Estimates for ideal, clean interfaces

film of HoRh(110) on GdGaO3(110) by ML-r2SCAN+rVV10 (remark: this method failed a lab check: work of separation) -> work of interfacial separation 2.2 J/m2
Sb(0001) on a LaInO3(001) substrate by ML-r2SCAN+rVV10 (remark: this method failed a lab check: a work of adhesion's change between two substrates) -> work of separation (WoS) 0.5 J/m2
film of body-centered cubic W(111) on Nb(100) by ML-r2SCAN+rVV10 -> work of interfacial separation 5.2 J/m2
I4mm BaSrTi2O6(110) [perovskite (100)] on Cmcm CaPtO3(010) by ML-r2SCAN+rVV10 -> work of interfacial separation 1.5 J/m2
film of Ag3Sn(001) on CaGa2As2(10-14) by ML-r2SCAN+rVV10 (remark: this method failed a lab check: work of separation) -> work of interfacial separation 0.9 J/m2
film of TeO3(01-12) on MgCN2(01-12) by ML-r2SCAN+rVV10 -> work of interfacial separation 1.3 J/m2
P63/mmc PtSb(10-11) on P6/mmm SrPd5(11-21) by ML-r2SCAN+rVV10 -> work of interfacial separation 2.6 J/m2
film of IrGe4(10-11) on KCl(100) by ML-r2SCAN+rVV10 (remark: this method failed a lab check: work of separation) -> work of interfacial separation 0.3 J/m2
I-42m Cu2ZnGeSe4(001) on F-43m BeTe(100) by ML-r2SCAN+rVV10 -> work of interfacial separation 1 J/m2
film of CrB4(101) on Cu3VSe4(100) by ML-r2SCAN+rVV10 (remark: this method failed a lab check: work of separation) -> work of interfacial separation 1.3 J/m2
film of Ta3AlC2(0001) on Nb3Sn(110) by ML-r2SCAN+rVV10 -> work of interfacial separation 4.7 J/m2
film of Ti(10-10) on PdCoO2(01-15) by ML-r2SCAN+rVV10 -> work of interfacial separation 5.7 J/m2